Estimated by a model fitted to DFT

We ran surrogate r2SCAN on interstitial Ti in charge state +2 in 3C-SiC and found that its hopping barrier for long-range diffusion is 2.63 eV.
When P_O with a neighbouring V_O in the -1 charge state in bixbyite Y2O3 is calculated with ML-predicted r2SCAN, the energy barrier for diffusion (excluding formation) is 2.83 eV.
We ran ML-predicted HSE06 on interstitial Li next to interstitial N in monoclinic ZrO2 (remark: shallow levels aren't counted) and found that its transition level for +2/0 relative to the VBM is 2.27 eV.
We ran ML-estimated HSE06 on beryllium migration by the interstitial mechanism in SnO (P4/nmm) (tetragonal, charge +2) and found that its long-range migration barrier is 0.8 eV.
When substitutional Zn on the Al sublattice paired with a N interstitial in wurtzite AlN (P63mc) is calculated with ML-predicted HSE06, the binding energy of the -2 complex is -0.47 eV.
We ran ML-estimated HSE06 on the Ag_La-V_O pair in hexagonal La2O3 and found that its binding energy for E_F pinned at the conduction band's bottom is 0.4 eV.
When Se on O's site next to Y on Si's site in Si2N2O (Cmc21) is calculated with estimated HSE06, the binding energy for Se_O(+2) + Y_Si(+1) → Se_O–Y_Si(+3) is 3 eV.
When Si on the Al site beside Re on the Al site in α-Al2O3 (R-3c) is calculated with ML-estimated HSE06, the energy gain upon Re_Al(+4) + Si_Al(+1) → Re_Al–Si_Al(+5) is -1.77 eV.
When the nearest-neighbour configuration of Be on the Hf sublattice and the Ba-on-Hf substitution in monoclinic HfO2 is calculated with ML-predicted HSE06, the binding energy (positive if they attract) (Fermi level at mid-gap) is 0.29 eV.
When Na on Ga's site next to Zr on Ga's site in zinc-blende GaSb is calculated with ML-HSE06, the stabilization energy of the pair in Na_Ga(-2) + Zr_Ga(+1) → Na_Ga–Zr_Ga(-1) is 0.46 eV.
When migration of interstitial tantalum in LaAlO3 (R-3c) (rhombohedral, charge 0) is calculated with surrogate r2SCAN, the migration barrier is 1.47 eV.
We ran ML-estimated HSE06 on a single Ni interstitial adjacent to the Pd-on-Si substitution in diamond cubic Si and found that its energy gain upon Pd_Si(+1) + Ni_i(0) → Pd_Si–Ni_i(+1) is 0.41 eV.
When gallium replacing an oxygen atom paired with interstitial lithium in quartz (SiO2) (P3221) is calculated with ML-predicted HSE06 (remark: shallow levels aren't counted), the transition level above valence band (0/-2) is 7.27 eV.
We ran ML-HSE06 on a complex of a Sn_Ga substitution and interstitial Ga in beta-Ga2O3 (C2/m) (remark: shallow levels aren't counted) and found that its transition level above valence band (+2/0) is 4.18 eV.
When the Fe interstitial as a nearest neighbour of Zr substituting for Zn in cubic ZnSe is calculated with ML-estimated HSE06 (remark: shallow levels aren't counted), the transition level below conduction band (+3/+2) is 1.69 eV.
We ran ML-HSE06 on the nearest-neighbour configuration of Fe at a site normally held by In and one N atom in an interstitial position in c-In2O3 and found that its neutral-state association energy is 0.76 eV.
We ran ML-HSE06 on Fe on Zn's site next to O on Te's site in ZnTe (F-43m) and found that its binding energy (attraction positive) for Fe_Zn(+1) + O_Te(0) → Fe_Zn–O_Te(+1) is 0.18 eV.
We ran ML-estimated HSE06 on the 1NN complex of an interstitial Fe atom with Mg substituting for Be in wurtzite BeO (P63mc) and found that its energy gain upon Mg_Be(0) + Fe_i(+3) → Mg_Be–Fe_i(+3) is 0.12 eV.
We ran ML-predicted HSE06 on substitutional arsenic on the oxygen sublattice paired with magnesium in place of one hafnium atom in Hf0.5Zr0.5O2 in hafnia's polar orthorhombic form, with Hf and Zr in alternate (001) planes (remark: shallow levels aren't counted) and found that its distance of the +5/+3 level below the conduction band is 4.31 eV.
When Ga on Ca's site next to interstitial Mn in CaF2 (Fm-3m) is calculated with ML-HSE06, the binding energy for Ga_Ca(-1) + Mn_i(0) → Ga_Ca–Mn_i(-1) is 1.31 eV.
When Ag on C's site next to interstitial H in diamond is calculated with surrogate HSE06 (remark: shallow levels aren't counted), the transition level above valence band (-1/-2) is 3.39 eV.
We ran ML-HSE06 on a nearest-neighbor pair of yttrium in place of one magnesium atom and yttrium in place of one magnesium atom in MgO (Fm-3m) and found that its binding energy (positive if they attract) (Y_Mg(0) + Y_Mg(+1) → Y_Mg–Y_Mg(+1)) is 0.21 eV.
When one Zr atom in place of a host Ga atom next to one F atom in place of a host As atom in zinc-blende GaAs is calculated with ML-predicted HSE06 (remark: shallow levels aren't counted), the thermodynamic charge transition level (+1/-1) from the valence band is 0.92 eV.
We ran ML-predicted r2SCAN on S_Co bound to a nearest-neighbour Co vacancy in CoSi2 (Fm-3m) (fluorite-type) and found that its hopping barrier for long-range diffusion is 2.67 eV.
When a complex of the Ga vacancy and a Ga vacancy in hexagonal GaN is calculated with ML-predicted HSE06, the association energy for v_Ga(-2) + v_Ga(-1) → v_Ga–v_Ga(-3) is 0.09 eV.
When an extra, interstitial Co atom beside As in place of one P atom in zinc-blende InP (F-43m) is calculated with estimated HSE06, the binding energy associated with As_P(0) + Co_i(+2) → As_P–Co_i(+2) is 0.05 eV.